At the ML-r²SCAN level, VZn15Co21Pd6 (R-3m) shows a ΔEf of -0.07 eV/atom.